Machine-learning estimates, not calculations

compound	case	method	remark	transition level (-/3-) above Ev [eV]
corundum (Al₂O₃)	F replacing O paired with an O interstitial	ML-predicted HSE06	shallow levels aren't counted	8.06